Calculated results with some random noise added

{"formula": "4H-silicon carbide", "sg": "P6₃mc, no. 186", "case": "Cl_C-P_C complex", "xc": "approximate HSE06 hybrid DFT", "(+3/+2) triple donor level above the valence band [eV]": 1.39}
{"formula": "monoclinic hafnium oxide", "sg": "P2₁/c, no. 14", "case": "Mg_Hf-Sn_Hf complex", "xc": "approximate HSE06 hybrid DFT", "(−2/−4) transition level above the valence band [eV]": 4.76}
{"formula": "gallium nitride", "case": "Fe_Ga-Li_Ga complex", "xc": "approximate HSE06 hybrid DFT", "(+1/0) donor level above the valence band [eV]": 0.34}